Compound & Symmetry & System & Functional & Energy to exchange two nearby atoms [eV] \\
\hline
tetragonal Ga5 Si1 & I4/mcm & one silicon and one gallium atom with their lattice sites swapped, charge: 0 & ML-DFT-r2SCAN & 0.19 \\
rhombohedral B6 Ba2 O12 Sr1 & R$\bar{3}$ & one barium and one strontium atom with their lattice sites swapped, charge: 0 & ML-DFT-r2SCAN & 0.57 \\
tetragonal Au5 In3 & P4/mmm & one gold and one indium atom with their lattice sites swapped, charge: 0 & ML-DFT-r2SCAN & 0.26 \\
tetragonal Ga3 Ir4 Zn1 & P4/mmm & one zinc and one iridium atom with their lattice sites swapped, charge: 0 & ML-DFT-r2SCAN & 1.38 \\